Machine-learning estimates, not calculations

According to ML-estimated HSE06, a complex of a chlorine atom at an interstitial site and a Fe_i interstitial in silicon (remark: shallow levels aren't counted) has a transition level above valence band (+1/0) of 0.98 eV.
At the ML-estimated HSE06 level, Li at an interstitial site next to S occupying one As site in cubic GaAs (remark: shallow levels aren't counted) shows a thermodynamic +2/0 level above the valence band of 1.14 eV.